Neural-network predictions for materials that may not exist (not first-principles results):

We ran ML-r2SCAN shifted to the HSE06 gap on Li₂S₆Sr₂U (#12) and found that its estimated absorption threshold measured from the band-gap energy is 0.31 eV.
When B13H19N3O5 (P21) is calculated with ML-r2SCAN+rVV10 shifted to the HSE06 gap, the estimated absorption threshold measured from the band-gap energy is 0.10 eV.
We ran ML-r2SCAN shifted to the HSE06 gap on Ca₇Ge₃H₃Li (#62) and found that its estimated absorption threshold measured from the band-gap energy is 0.18 eV.
We ran ML-r2SCAN+U shifted to the HSE06 gap on Ag₃AlO₈P₂ (#2) and found that its estimated absorption threshold measured from the band-gap energy is 0.88 eV.